Surrogate-model predictions

When Sn at a site normally held by Si paired with one Sn atom in place of a host Si atom at nearest-neighbour distance in orthorhombic Si2N2O is calculated with ML-HSE06, the binding energy (positive if they attract) (Sn_Si(-2) + Sn_Si(0) → Sn_Si–Sn_Si(-2)) is 0.37 eV. We ran ML-predicted HSE06 on Ba on In's site next to interstitial Co in c-In2O3 and found that its neutral binding energy is 2.42 eV. When the W-on-Sn substitution in the first coordination shell of a single Ga atom replacing Sn in rutile SnO2 is calculated with ML-HSE06, the binding energy (positive if they attract) (Ga_Sn(-1) + W_Sn(+1) → Ga_Sn–W_Sn(0)) is 0.6 eV. We ran estimated HSE06 on a single W atom replacing Hf and the S-on-O substitution on neighbouring sites in HfO2 (Pca21) and found that its energy gain upon S_O(+6) + W_Hf(+2) → S_O–W_Hf(+8) is -1.53 eV. When Be at a site normally held by Hf with Y occupying one Hf site as its nearest neighbour in hafnon (HfSiO4) is calculated with ML-predicted HSE06, the energy gain upon Be_Hf(0) + Y_Hf(-1) → Be_Hf–Y_Hf(-1) is 0.6 eV. We ran estimated HSE06 on N substituting for O beside a Ga_Be substitution in α-BeO and found that its binding energy with pair and constituents neutral is 6.73 eV. When a Ge_Al substitution paired with interstitial nitrogen in α-Al2O3 (R-3c) is calculated with ML-estimated HSE06, the binding energy, neutral complex from neutral partners is 3.11 eV. When an extra, interstitial Li atom beside W in place of one Zr atom in monoclinic ZrO2 is calculated with ML-HSE06, the neutral-state association energy is 0.75 eV. We ran surrogate HSE06 on Ba in place of one La atom paired with F replacing an O atom in hexagonal La2O3 and found that its energy released by the reaction Ba_La(-1) + F_O(-1) → Ba_La–F_O(-2) is 0.18 eV. We ran ML-estimated HSE06 on a single K interstitial in the first coordination shell of one N atom in place of a host Si atom in zinc-blende SiGe (an ordered alloy) and found that its reaction energy gain for N_Si(0) + K_i(+1) → N_Si–K_i(+1) is 0.34 eV. We ran ML-predicted HSE06 on O on P's site next to interstitial K in zinc-blende GaP and found that its defect-pair binding energy for O_P(+1) + K_i(+1) → O_P–K_i(+2) is -0.07 eV. We ran ML-estimated HSE06 on Mg on Zr's site next to Zn on Hf's site in HfZrO4 (Pc) (an ordered alloy) and found that its E_B (neutral) is 1.37 eV. When one C atom in place of a host Zn atom in the first coordination shell of a vacancy left by a missing Se atom in zinc-blende ZnSe is calculated with ML-estimated HSE06, the neutral-state association energy is 1.6 eV. When one La atom in place of a host In atom next to substitutional Be on the In site in zinc-blende InP is calculated with surrogate HSE06, the binding energy, neutral complex from neutral partners is 0.2 eV. When the C_Ce-N_O pair in ceria (CeO2) (Fm-3m) is calculated with ML-estimated HSE06, the pair binding energy at total charge -3 is 0.73 eV. We ran surrogate HSE06 on arsenic in place of one yttrium atom paired with interstitial oxygen in C-type Y2O3 and found that its binding energy of the -4 complex is -1.03 eV.